Formula & Space group & Case & Method & Migration barrier [eV] \\
\hline
trigonal Bi3TeS2 & #164 & S vacancy (V_S) diffusion, path: the easiest & ML-r2SCAN on a learned potential's paths & 1.35 \\
orthorhombic NiGd2O4 & #64 & Ni vacancy (V_Ni) diffusion, ion charge: 2, path: the easiest & ML-r2SCAN+U on a learned potential's paths & 3.70 \\
trigonal V6Ta6SiC4N & #149 & N vacancy (Vac_N) diffusion, path: the easiest & ML-r2SCAN on a learned potential's paths & 4.01 \\
Ta9Sb2Se13 & P2/m & Se migration by the vacancy mechanism, path: the easiest & ML-r2SCAN on a learned potential's paths & 2.08 \\